Calculated results with some random noise added

Q: What does approximate HSE06 give for the Si_Zn-V_Zn complex in wurtzite ZnO?
A: The binding energy of the complex formed via Si_Zn(+2) + v_Zn(-1) → Si_Zn–v_Zn(+1) is 1.58 eV.

Task: estimate the approximate HSE06 result for a nearest-neighbor pair of substitutional Ca on the Al sublattice and Ca in place of one Al atom in 2H-AlN.
Answer: defect-pair binding energy for Ca_Al(+1) + Ca_Al(+1) → Ca_Al–Ca_Al(+2) -0.07 eV

Q: What does approximate r2SCAN give for interstitial Al atoms [+1] in MgO in Fm-3m (rock-salt)?
A: The migration barrier (in all three dimensions) is 1.6 eV.

Task: estimate the approximate HSE06 result for As on Si's site next to C on Si's site in Si-I.
Answer: association energy for As_Si(+1) + C_Si(0) → As_Si–C_Si(+1) -0.76 eV

Task: estimate the approximate HSE06 result for S on N's site next to a vacancy of N in c-BN (remark: S_N–v_N can rearrange into a lower defect; at or just beyond a band edge in HSE06).
Answer: E(+3/+2) − E_VBM -0.04 eV

Task: estimate the approximate r2SCAN result for Ge hopping via vacancies in Y2O3 in Ia-3 (bixbyite, on Y's site, paired with a vacancy of Y, charge -2).
Answer: migration barrier (in all three dimensions) 2.54 eV

Task: estimate the approximate HSE06 result for the -1 state of the As interstitial in CdTe (zinc-blende).
Answer: migration barrier (in all three dimensions) 1.29 eV

Task: estimate the approximate r2SCAN result for He(i) in Cu in Fm-3m (fcc).
Answer: activation energy for migration (in all three dimensions) 0.49 eV

Task: estimate the approximate HSE06 result for a complex of a S atom occupying an O site and Sn at a Hf site in m-HfO2 (remark: S_O–Sn_Hf(+8) has rearranged away from the named sites; the host may rearrange around S_O–Sn_Hf(+8); S_O–Sn_Hf(+8) may not be converged; S_O(+8) may not be converged; a level of S_O–Sn_Hf may be missing).
Answer: fixed-charge binding energy for S_O(+8) + Sn_Hf(0) → S_O–Sn_Hf(+8) -0.57 eV

Task: estimate the approximate HSE06 result for interstitial He carrying total charge 0 in α-quartz SiO2.
Answer: kinetic barrier to long-range diffusion (along [0 0 1]) 0.53 eV

Q: What does approximate HSE06 give for a single N atom replacing O next to W on the Hf sublattice in HfZrO4 in Pc (an ordered alloy) (remark: some electrons of N_O–W_Hf(-4) may be the host's own; some electrons of N_O–W_Hf(-5) may be the host's own; N_O–W_Hf(-5) may not be converged; a level of N_O–W_Hf may be missing)?
A: The -4/-5 level, VBM-referenced is 5.14 eV.

Q: What does approximate HSE06 give for a N_O substitution paired with silicon in place of one germanium atom in quartz-type GeO2 (remark: the host may rearrange around N_O–Si_Ge(+2); the host may rearrange around N_O(+2))?
A: The binding energy of the +2 complex is -0.12 eV.

Task: estimate the approximate HSE06 result for one In atom in place of a host Sn atom directly beside substitutional Al on the Sn site in rutile SnO2.
Answer: binding energy (positive if they attract) (Al_Sn(-1) + In_Sn(-1) → Al_Sn–In_Sn(-2)) 0.02 eV

Task: estimate the approximate HSE06 result for the 1NN complex of a single H interstitial with a single In vacancy in InGaZnO4 in P2/m (an ordered alloy) (remark: the host may rearrange around v_In–H_i(+1); the host may rearrange around v_In(0)).
Answer: binding energy (positive if they attract) (v_In(0) + H_i(+1) → v_In–H_i(+1)) 1.79 eV

Q: What does approximate HSE06 give for a nearest-neighbor pair of interstitial hydrogen and beryllium replacing a carbon atom in C in Fd-3m?
A: The transition level above valence band (0/-1) is 1.19 eV.

Q: What does approximate r2SCAN give for mobile interstitial Mg carrying total charge +2 in hafnon, HfSiO4?
A: The diffusion barrier (along [0 0 1]) is 0.2 eV.

Q: What does approximate HSE06 give for Al on In's site in bixbyite In2O3 in Ia-3?
A: The transition level above valence band (+1/0) is 0.75 eV.

Task: estimate the approximate HSE06 result for the nearest-neighbour pair of the O_C substitutional defect and the O-on-C substitution in 4H-SiC.
Answer: binding energy (positive if they attract) (Fermi level at the conduction band's bottom) 1.68 eV

Q: What does approximate HSE06 give for the O-on-Se substitution paired with Ta at a site normally held by W at nearest-neighbour distance in 2H-WSe2?
A: The binding energy (positive if they attract) (Fermi level at the valence band's top) is 0.62 eV.

Q: What does approximate HSE06 give for Re at a site normally held by W in the first coordination shell of interstitial H in tungstenite (WS2) in P63/mmc (remark: the donor level of Re_W is probably too deep)?
A: The reaction energy gain for Re_W(0) + H_i(0) → Re_W–H_i(0) is 1.16 eV.

Q: What does approximate HSE06 give for a nearest-neighbor pair of substitutional Y on the Zr sublattice and Ga replacing a Zr atom in monoclinic ZrO2 (remark: the host may rearrange around Ga_Zr–Y_Zr(0); the host may rearrange around Ga_Zr(+1))?
A: The stabilization energy of the pair in Ga_Zr(+1) + Y_Zr(-1) → Ga_Zr–Y_Zr(0) is 1.65 eV.

Task: estimate the approximate HSE06 result for a complex of B in place of one Si atom and substitutional O on the N sublattice in β-Si3N4 in P63/m.
Answer: ε(0/-2) above the valence band maximum 4.71 eV

Task: estimate the approximate r2SCAN result for In on Al moving with a neighbouring V_Al [-3] in Al2O3 (θ-phase).
Answer: hopping barrier for long-range diffusion (along [0 1 0]) 2.46 eV

Task: estimate the approximate HSE06 result for the Nb_Ti substitutional defect immediately neighbouring a single Al atom replacing Ti in anatase TiO2 in I41/amd.
Answer: Fermi-level-dependent binding energy at mid-gap 0.12 eV

Q: What does approximate HSE06 give for an interstitial O atom with substitutional C on the Ge site as its nearest neighbour in germanium?
A: The binding energy (positive if they attract) (Fermi level at the conduction band's bottom) is 0.63 eV.

Q: What does approximate HSE06 give for the N-on-O substitution in the first coordination shell of substitutional Ge on the La site in hexagonal La2O3 (remark: Ge_La–N_O(+5) may not be converged)?
A: The +5/+3 charge-state transition energy above the VBM is 1.44 eV.

Q: What does approximate HSE06 give for Si in interstitial configuration [+4] in LiTaO3 in R3c (rhombohedral)?
A: The migration barrier (in all three dimensions) is 2.76 eV.

Task: estimate the approximate r2SCAN result for Sb_i^-1 in YOF (rhombohedral) (remark: In r2SCAN the search met a form with two or more host atoms on other elements' sites, 1.8 eV under the path's top).
Answer: energy barrier for diffusion (excluding formation) (within the (0 0 1) plane) 2.09 eV

Q: What does approximate HSE06 give for the 1NN complex of Ti occupying one Ga site with substitutional N on the O site in β-Ga2O3 (remark: at or just beyond a band edge in HSE06)?
A: The transition level above valence band (0/-1) is 4.63 eV.

Q: What does approximate r2SCAN give for Ag_Rh–V_Rh pair in Rh in Fm-3m (fcc)?
A: The migration barrier (in all three dimensions) is 2.26 eV.

Q: What does approximate r2SCAN give for the Ti_W–V_W complex in bcc W?
A: The rate-limiting migration barrier (in all three dimensions) is 1.79 eV.

Task: estimate the approximate r2SCAN result for the +1 state of diffusing Mn interstitials in zinc-blende BAs (unpaired electrons: 4).
Answer: migration enthalpy (in all three dimensions) 1.49 eV